{"compound": "PaBiRb2O6", "space_group": "Fm-3m", "method": "ML-r2SCAN", "predicted bandgap [eV]": 1.88}
{"compound": "In3PtLa3Ge2", "space_group": "P-62m", "method": "ML-r2SCAN", "predicted bandgap [eV]": 0.00}
{"compound": "Ag2Pt3Cr", "space_group": "Cmmm", "method": "ML-r2SCAN", "predicted bandgap [eV]": 0.00}
{"compound": "Ga3Ir4TiY2", "space_group": "P-4m2", "method": "ML-r2SCAN", "predicted bandgap [eV]": 0.00}
{"compound": "CuLiF4", "space_group": "P2_1/c", "method": "ML-r²SCAN+U", "predicted bandgap [eV]": 1.54}
{"compound": "TaNbVW", "space_group": "F-43m", "method": "ML-r2SCAN", "predicted bandgap [eV]": 0.00}
{"compound": "Mn5RhBi2", "space_group": "Pbam", "method": "ML-r2SCAN", "predicted bandgap [eV]": 0.00}
{"compound": "CdLiCl3", "space_group": "F-43m", "method": "ML-r2SCAN", "predicted bandgap [eV]": 4.38}